Values estimated by a neural network for real and hypothetical materials:

- AlReBiO5 (Pbam, orthorhombic): ML-r2SCAN+U conduction-band effective mass 1.48 m_e
- ZnBa3Si2 (Pmc21, orthorhombic): ML-DFT (r2SCAN) conduction-band effective mass 0.58 m_e
- Rb3Hg2F7 (I4/mmm): ML-DFT (r2SCAN) conduction-band effective mass 0.56 m_e
- GaCeO4Cl (Pc, monoclinic): ML-r2SCAN+U conduction-band effective mass 30 m_e
- UNa3C2Te6 (C2/m, monoclinic): ML-r2SCAN+rVV10 conduction-band effective mass 3.7 m_e
- dicalcium stannide (I212121, orthorhombic): ML-DFT (r2SCAN) conduction-band effective mass 0.40 m_e
- La2SbIrF12 (P-4m2, tetragonal): ML-DFT (r2SCAN) conduction-band effective mass 3.1 m_e
- C5H13N3O5 (P21, monoclinic): ML-r2SCAN+rVV10 conduction-band effective mass 9.3 m_e
- Li3MnF6 (P1): ML-r2SCAN+U conduction-band effective mass 19.6 m_e
- ZnH6C5O4 (P2/c, monoclinic): ML-r2SCAN+rVV10 conduction-band effective mass 3.6 m_e
- Tl3Fe2Br8 (P1): ML-r2SCAN+U+rVV10 conduction-band effective mass 17.7 m_e
- Cs2Ag4S3 (C2/m): ML-DFT (r2SCAN) conduction-band effective mass 0.29 m_e
- Pb2Zn3As2O14Te2 (P21/c, monoclinic): ML-DFT (r2SCAN) conduction-band effective mass 1.36 m_e
- ScPTe (P21/c, monoclinic): ML-DFT (r2SCAN) conduction-band effective mass 0.50 m_e
- AgNb2Ge3TeO14 (C2/c, monoclinic): ML-DFT (r2SCAN) conduction-band effective mass 3.7 m_e
- thallium gallium diselenide (Cc, monoclinic): ML-r2SCAN+rVV10 conduction-band effective mass 0.43 m_e
- Ca4Se3S (Pm-3m, cubic): ML-r2SCAN+rVV10 conduction-band effective mass 0.42 m_e
- MgS2 (I4/mcm): ML-r2SCAN+rVV10 conduction-band effective mass 0.49 m_e
- C9H17B10PO (P41, tetragonal): ML-r2SCAN+rVV10 conduction-band effective mass 8.8 m_e
- TlLiBr2 (P2, monoclinic): ML-r2SCAN+rVV10 conduction-band effective mass 0.62 m_e
- HfLa2Te5 (Pnma, orthorhombic): ML-DFT (r2SCAN) conduction-band effective mass 0.71 m_e
- YFeSc2O6 (P21): ML-r2SCAN+U conduction-band effective mass 26.7 m_e
- MgSb2O10P2 (P1, triclinic): ML-r2SCAN+U conduction-band effective mass 0.93 m_e
- KGdP4O12 (P21): ML-DFT (r2SCAN) conduction-band effective mass 38 m_e